{"compound": "cubic Am3ScS6", "space_group": "Ia-3", "method": "ML-r²SCAN", "G [GPa]": 24.8}